Neural-network predictions:

Calculations on a N-for-O substitution in SrSO4 (strontium sulfate) (space group Pnma, No. 62) with ML-HSE06 (remark: further charges may be stable) yield a transition level above valence band (0/-1) of 2.70 eV.